Neural-network predictions for real and hypothetical materials (not first-principles results)

ML-r²SCANh run on AgGe₂LaS₆ (C2/c) finished: estimated E_gap = 2.5 eV
ML-HSE run on Dy3InO6 (Cmc21), interstitial In (remark: further charges may be stable; 4f levels left out) finished: (+/0) level relative to the valence band maximum = 3.7 eV